Estimates, from a fitted model

ML-estimated fundamental gap [eV]:
Al$_{4}$GaSbS$_{9}$ is 2.87
SrYK$_{0.2}$Ag$_{0.8}$Te$_{3}$ is 1.51
AgAl$_{0.09}$In$_{0.91}$Te$_{2}$ is 1.10
In$_{1.98}$Hg$_{0.02}$O$_{3}$ is 3.25
Ho0.95Er0.05N is 1.79
P2$_{1}$/c CaO$_{2}$S$_{3}$Sb$_{2}$Sr is 2.31
Sr12B4H3N11 is 2.44
Sr$_{2}$NiOsO$_{6}$ is 0.62